# ML estimates (not first-principles results)

[ML-r²SCAN+rVV10] Cd(0001)–LaInO3(100) interface (remark: this method failed a lab check): interfacial work of separation = 0.80 J m⁻²
[ML-r²SCAN+rVV10] Ag(001) on Li2O(110) (antifluorite structure) (remark: this method failed a lab check): interfacial work of separation = 0.82 J m⁻²
[ML-r²SCAN+rVV10] Pt3Sn(111) on N-ended Ta2N(11−21) (ε-Fe2N structure) (remark: this method failed a lab check): interfacial work of separation = 2.43 J m⁻²
[ML-r²SCAN+rVV10] CuAu(101)–TiSi(110) interface (remark: this method failed a lab check): interfacial work of separation = 2.55 J m⁻²
[ML-r²SCAN+rVV10] Bi(0001) on Mo2C(110) (ζ-Fe2N structure) (remark: this method failed a lab check): interfacial work of separation = 1.99 J m⁻²
[ML-r²SCAN+rVV10] Zn(0001)–TaSi2(0001) interface (remark: this method failed a lab check): interfacial work of separation = 2.34 J m⁻²
[ML-r²SCAN+rVV10] K(110)–YF3(010) interface (remark: this method failed a lab check): interfacial work of separation = 0.24 J m⁻²
[ML-r²SCAN+rVV10] Ag(111)–V-terminated V3Si(111) interface (remark: this method failed a lab check): interfacial work of separation = 2.55 J m⁻²
[ML-r²SCAN+rVV10] Na(110)–MgF2(101) interface (remark: this method failed a lab check): interfacial work of separation = 0.39 J m⁻²
[ML-r²SCAN+rVV10] Pb(111) on CuAlO2(01−12) (delafossite structure) (remark: this method failed a lab check): interfacial work of separation = 0.56 J m⁻²
[ML-r²SCAN+rVV10] Ir(111)–Mo2N(101) interface (remark: this method failed a lab check): interfacial work of separation = 4.06 J m⁻²
[ML-r²SCAN+rVV10] Al3Sc(111)–LaPO4(001) interface (remark: this method failed a lab check): interfacial work of separation = 0.78 J m⁻²
[ML-r²SCAN+rVV10] Sn(100)–MoB(112) interface (remark: this method failed a lab check): interfacial work of separation = 2.02 J m⁻²
[ML-r²SCAN+rVV10] Fe(110) on CeO2(111) (fluorite structure) (remark: this method failed a lab check): interfacial work of separation = 2.23 J m⁻²
[ML-r²SCAN+rVV10] Mo(110) on ZrO2(001) (tetragonal zirconia structure) (remark: this method failed a lab check): interfacial work of separation = 2.17 J m⁻²
[ML-r²SCAN+rVV10] Al3Sc(111)–Ni2Si(101) interface (remark: this method failed a lab check): interfacial work of separation = 3.27 J m⁻²